crystal & functional & remark & formation energy per atom [eV atom⁻¹] \\
\hline
a-Ga₂O₃-ZnO-Y₂O₃ (molar ratio 37.1:57.1:5.7) & ML-r2SCAN+rVV10 & a learned potential made the glass & -2.01 \\